These notes report only estimates from a machine-learned model of what the named methods would give, not calculations or measurements. Some random noise has been added.

Next is gold at an interstitial site located at the Ge(111)/Lu3Si5 (AlB2 type with ordered vacancies) boundary (remark: an idealized interface), where surrogate r2SCAN puts the segregation energy (best interface site versus semiconductor bulk, negative values favour pile-up) at -2.9 eV.
The surrogate r2SCAN separation energy per unit area (after relaxation, impurity kept on the side that minimizes the energy) for Ga(010) on polar orthorhombic hafnia-structured ZrO2(110) with 6.3e14 hydrogen atoms per square centimetre between them (remark: not checked against measurements) is about 0.8 J/m².
Q: What is the surrogate HSE06 interstitial-to-cluster binding energy for an interstitial zirconium atom attached to a complex of one vacancy and one Ge on adjoining lattice sites in Si-I (remark: all defects neutral)? A: 3.5 eV.
For the binding energy Eb (neutral defects, energy cost of separating the pair) for Se on Si's site next to interstitial Na in diamond cubic Si (Fd-3m), the surrogate HSE06 value is 0.5 eV.
Property: segregation energy (dopant energy at the best interface site minus that inside the semiconductor); system: an interstitial fluorine atom at the buried interface of YCu5 (relaxed from COD 2106139)-covered Si(100) (remark: an idealized interface); surrogate r2SCAN value: -2.13 eV.
Turning to the Ta<sub>Si</sub>–Re<sub>Si</sub> center in zinc-blende Si<sub>0.5</sub>Ge<sub>0.5</sub> (chemically ordered alloy), the surrogate HSE06 E<sub>b</sub> (> 0 is attractive) for neutral pair from neutral constituents amounts to 1.52 eV.
What does surrogate r2SCAN give for the interfacial dopant segregation energy of titanium at an interstitial site at the interface of Rh2Ge on SiGe(100) (remark: an idealized interface)? -1.6 eV.
The surrogate r2SCAN value of the energy of segregation (dopant at the optimal interface site minus dopant in the semiconductor) for substitutional sulfur on the Si site at the plane of contact between La and Si(111) (remark: an idealized interface) is -1.44 eV.
Property: work of adhesion (energy per area to part the interface into relaxed surfaces, leaving the impurity where the energy is lower); system: Os(0001) on MoN(10-10) with 3.1 atoms/nm² of magnesium between them (remark: not checked against measurements); surrogate r2SCAN value: 0.8 J/m².
Estimated interface segregation energy (referenced to the dopant inside the semiconductor, negative if the best interface site attracts it) for the Li/SiGe(100) interface with silver at an interstitial site (remark: an idealized interface) (surrogate r2SCAN): -2.6 eV.
When Mo(110) bonded to NaCl(110) with 9.1 boron atoms per square nanometre in between (remark: not checked against measurements) is treated with surrogate r2SCAN, the film-substrate work of separation (including relaxation, with the impurity remaining on the surface where it is more stable) is about 0.2 J/m².
With exchange and correlation described by surrogate r²SCAN+rVV10, the relaxed work of separation (impurity left on the energetically preferred surface) for the W(110)-on-V2C(111) interface carrying boron at a coverage of 0.62 ML (remark: this method has passed no lab check, and failed one on pairs that react) is 5.4 J/m².
We consider Pd(001) on polar orthorhombic hafnia-structured HfO2(210) with boron at a coverage of 0.56 ML between them (remark: not checked against measurements), for which the surrogate r2SCAN relaxed separation work is 1.10 J/m².
For reference, the surrogate r²SCAN+rVV10 relaxed separation work for Zn(0001) in contact with C-ended WC(0001) across an interface containing 9.8 fluorine atoms per square nanometre (remark: this method has passed no lab check, and failed one on pairs that react) is about 2.37 J/m².
[surrogate HSE06] The binding energy (neutral pair from neutral constituents, energy released on pairing) for Sb on O's site next to interstitial Pt in InGaZnO4 (P2/m, an ordered alloy) is 2.4 eV.
